# Predictions of a model fitted to DFT (not first-principles results)

Ag2HgSiTe2Se2 [C2]
functional: ML-r2SCAN meta-GGA
max. longitudinal piezo coefficient e: 0.60 C m⁻²

C3H3MnNaO6 [P213]
functional: ML-r2SCAN+U+rVV10 and HSE06
max. longitudinal piezo coefficient e: 0.13 C m⁻²

SrZn2MoN4 [Pmn21]
functional: ML-r2SCAN meta-GGA
max. longitudinal piezo coefficient e: 0.56 C m⁻²

Ba2ScGaSe5 [Cmc21]
functional: ML-r2SCAN+rVV10 and r2SCAN
max. longitudinal piezo coefficient e: 0.13 C m⁻²

Fe4Al3Si3O12Cl [P-43n]
functional: ML-r2SCAN meta-GGA
max. longitudinal piezo coefficient e: 0.19 C m⁻²

austinite (calcium zinc arsenate hydroxide)
functional: ML-r2SCAN meta-GGA
max. longitudinal piezo coefficient e: 0.07 C m⁻²

Y3PS6 [Pmn21]
functional: ML-r2SCAN meta-GGA
max. longitudinal piezo coefficient e: 0.60 C m⁻²

Cd4MnTe5 [I-4]
functional: ML-r2SCAN+rVV10 and PBEsol+U
max. longitudinal piezo coefficient e: 0.09 C m⁻²